Approximate values from a learned model for real and hypothetical materials:

Crystal & Space group & Case & Method & Remark & Result \\
\hline
Al0.9375Ga0.0625As0.5P0.5/GaAs0.375P0.625 on Ge(110) & - & - & ML-HSE06 with spin–orbit coupling & this method failed a lab check & VBO (Al0.9375Ga0.0625As0.5P0.5 − GaAs0.375P0.625) -0.5 eV \\
C(111) (Fd-3m) on Ba2ZnN2(001) (I4/mmm), fit 2 & - & - & ML-r2SCAN+rVV10 with HSE06 band edges & - & VBO (C − Ba2ZnN2) -1.8 eV \\
GeTe(111) (Fm-3m) deposited on NdZn(100) (Pm-3m) & - & - & ML-r2SCAN+rVV10 & this method failed a lab check & work of separation per unit area 2.3 J m⁻² \\
Al2GeS & I-42d, tetragonal & - & ML-r2SCAN+rVV10 & - & isotopically pure average lattice thermal conductivity at 300 K (r2SCAN, BTE) 19 W/m-K \\
Ti2Tb2SeSO5 & P-1, triclinic & - & ML-r²SCAN & - & ε_∞ 6.7 \\
Ga3ScLa2Sr6Te15 & Cmc21, orthorhombic & H at an interstitial site & ML-DD-RSH-CAM & further charges may be stable & (+1/0) level relative to the valence band maximum 1.1 eV \\
amorphous indium-boron-tellurium-selenium (10 at.% In, 18 at.% B, 26 at.% Te and 46 at.% Se) & - & - & ML-r2SCAN+rVV10 & a learned potential made the glass & elastic modulus 20 GPa \\
InAs/In0.375Al0.625As0.5Sb0.5 heterostructure, coherently strained to (001)-oriented GaSb & - & - & ML-HSE06 with spin–orbit coupling & this method failed a lab check & VBO (InAs − In0.375Al0.625As0.5Sb0.5) -0.1 eV \\
ZrB12(111) (Fm-3m) on a Cu2CdSnS4(001) (I-42m) substrate & - & - & ML-r2SCAN+rVV10 with HSE06 band edges & this method failed a lab check & n-SBH 0.4 eV \\
GaRh4HfMg2 & P4/mmm, tetragonal & - & ML-r²SCAN & - & estimated band gap 0.0 eV \\
Nb2CuGdO7 & P4/mmm, tetragonal & - & ML-r²SCAN & - & estimated band gap 0.3 eV \\
La0.8Ti0.2O1.6/GaAs insulator-semiconductor interface & - & - & ML-r2SCAN with hybrid band edges & a learned potential made the glass; this method failed a lab check & electron tunneling barrier 2.0 eV \\